# ML estimates for materials that may not exist (not first-principles results)

When LaSbOF6 in P2_1 is calculated with ML-r2SCAN meta-GGA, the shear modulus is 22.4 GPa.

When CsSr4Bi2I in P1 is calculated with ML-r²SCAN and r²SCAN+rVV10, the electronic permittivity is 7.83.

When a Zn (0001) coating on baddeleyite-structured HfO2 (111) is calculated with ML-r²SCAN+rVV10 (remark: this method failed a lab check), the work of separation is 0.60 J/m².

When AuSn (10-11) (P6_3/mmc) on a TiSi2 (010) (Fddd) substrate is calculated with ML-r²SCAN+rVV10 (remark: this method failed a lab check), the work of separation is 2.23 J/m².